ML estimates (not first-principles results)

When Mn5W4 [P-3m1] is calculated with ML-r2SCAN, the site magnetic moment (max.) is 3.30 μB.